| crystal | symmetry | theory | result |
|---|---|---|---|
| Cr1 Na1 O4 Ti1 | #11 | ML-r²SCAN | optical permittivity ε_opt 4.4 |
| Hf1 O4 Sn1 | #109 | ML-r²SCAN | optical permittivity ε_opt 4.2 |
| Pb4(CO3)Br6·H2O | #11 | ML-r²SCAN | optical dielectric constant calculated with r2SCAN 4.8 |
| Cr2 O11 Ta2 | #11 | ML-r²SCAN+U and HSE06 | optical permittivity ε_opt 4.3 |
| Co3 O5 Sr2 | #65 | ML-PBEsol+U | optical permittivity ε_opt 5.9 |
| Ba3 I2 Si1 | #70 | ML-r²SCAN | optical dielectric constant calculated with r2SCAN 8 |
| Cu2HgSiTeBr3 | Cm | ML-HSE06 | optical permittivity ε_opt 5.7 |
| RaAuO2 | Cm | ML-HSE06, on the structure from r²SCAN | high-frequency dielectric constant (HSE06) 4.9 |
| Al6 Ca5 Nd4 O20 | #2 | ML-HSE06 | optical permittivity ε_opt 3.6 |
| Hf1 Mo1 O6 V2 | #146 | ML-HSE06 | optical permittivity ε_opt 5.9 |
| Al2 Ca1 Ge1 O6 | #15 | ML-r²SCAN | optical dielectric constant calculated with r2SCAN 2.8 |
| Ti3Sb4O12 | I-43d | ML-HSE06 | optical permittivity ε_opt 3.9 |
| Cd2OS | I-42d | ML-HSE06 | optical permittivity ε_opt 5.3 |
| Ga1 H6 K3 | #36 | ML-HSE06 | optical permittivity ε_opt 2.7 |
| SnO (tin(II) oxide) | #57 | ML-r²SCAN and r²SCAN+rVV10 | optical permittivity ε_opt 6.4 |
| PbZrS3 | P21/m | ML-HSE06 | optical permittivity ε_opt 8 |